# Neural-network predictions for known or invented materials

[ML-r²SCAN with HSE06 band edges] HfPt3 on GaSb(110) (remark: this method failed a lab check): Schottky barrier Φn = 0.35 eV
[ML-r²SCAN+rVV10 with HSE06 band edges] LaOCl(001) [P4/nmm]/CuAlTe2(001) [I-42d]: valence band offset Ev(LaOCl) − Ev(CuAlTe2) = -1.78 eV
[ML-r²SCAN+rVV10 with HSE06 band edges] Bi(0001) on BaF2(111) (fluorite structure): Schottky barrier Φn = 3.86 eV
[ML-DFT-r2SCAN] monoclinic LuCu6Ta7O22 [C2, no. 5]: high-frequency relative permittivity = 5.92
[ML-r²SCAN+rVV10 with HSE06 band edges] IrSi(011) [Pnma] on top of ZnSe(110) [F-43m] (remark: this method failed a lab check): Schottky barrier Φn = 1.04 eV
[ML-r²SCAN+rVV10] orthorhombic CaAl2Pb2S6 [Pmn2_1, no. 31]: enthalpy of formation = -1.27 eV per atom
[ML-DFT-r2SCAN] Rb2NaSrP4 [Cc]: K0 = 24.9 GPa
[ML-r²SCAN+rVV10] K2PtCl6(100) [Fm-3m]/TaAs(103) [I4_1md] (remark: this method failed a lab check): interface separation energy = 0.22 J/m²
[ML-r²SCAN+rVV10] a-Nb0.78Lu0.11Si0.11O2.33 (remark: a learned potential made the glass): Young's modulus = 67 GPa
[ML-r²SCAN+rVV10 with HSE06 band edges] La2Zr2O7(110) [Fd-3m]/Mg4Ta2O9(0001) [P-3c1]: valence band offset Ev(La2Zr2O7) − Ev(Mg4Ta2O9) = 0.08 eV
[ML-DFT-r2SCAN] BaSr2GaN3 [Cc], Ga and Ba on each other's sites, charge: 0: site-exchange energy for two neighboring atoms = 3.40 eV
[ML-DFT-HSE06] Np6Zn2Ag9S21O2 [I4/mmm]: predicted band gap = 0.00 eV
[ML-DFT-r2SCAN] a-Mg0.49Al0.27Si0.24O1.38 (remark: a learned potential made the glass): energy of formation = -2.97 eV per atom
[ML-r²SCAN with HSE06's shift] a-Hf0.48Si0.41Sc0.11O1.94 (remark: a learned potential made the glass; this method failed a lab check): predicted Tauc band gap = 5.88 eV
[ML-r²SCAN+rVV10] bilayer IrGeSe4 (remark: this method failed a lab check): separation work = 0.398 J/m²
[ML-RPBE] HfPd6Sn [P4/mmm], (001) surface: energy of sulfur adsorption with the revised Perdew–Burke–Ernzerhof (RPBE) functional = -1.46 eV
[ML-DFT-r2SCAN] orthorhombic TlLiTe4 [Pna2_1, no. 33]: ion-clamped dielectric constant (r²SCAN) = 14.2
[ML-r²SCAN+rVV10 with HSE06 band edges] P63/mmc Co(10-10) on Pm-3m BaSnO3(100) (remark: this method failed a lab check): Schottky barrier Φn = -0.21 eV
[ML-r²SCAN+rVV10] cubic Cs2PdBr6 [Fm-3m, no. 225]: average electron effective mass = 0.55 m_e
[ML-r²SCAN+rVV10] amorphous B34Al25Si21Y20 oxynitride with 33% N (remark: a learned potential made the glass): Young's modulus = 111 GPa
[ML-DFT-r2SCAN] amorphous Si48Sr38Mg14 oxynitride with 23% N (remark: a learned potential made the glass): energy of formation = -2.65 eV per atom
[ML-r²SCAN+rVV10] NiAl(110)–rutile-type TiO2(101) interface (remark: this method failed a lab check): work of interfacial separation per unit area = 1.20 J/m²
[ML-r²SCAN+D3] a-Si0.34Sb0.13Se0.47S0.06 (remark: a learned potential made the glass): predicted Eg excluding tail states = 1.84 eV
[ML-DFT-r2SCAN] orthorhombic ZnRh2O4 [Pnma, no. 62]: isotopically pure average lattice thermal conductivity at 300 K (r2SCAN, BTE) = 12.4 W m-1 K-1